# Surrogate-model predictions for possibly hypothetical materials (not simulated directly)

junction between In0.125Al0.5625Ga0.3125As and AlAs, strained to InP (001)
functional: ML-HSE06 + SOC
remark: this method failed a lab check
electron barrier from the first layer into the second: -0.08 eV

junction between Si and InxGa1−xP (x = 0.6875), strained to Ge (110)
functional: ML-HSE06 + SOC
remark: this method failed a lab check
electron barrier from the first layer into the second: 0.38 eV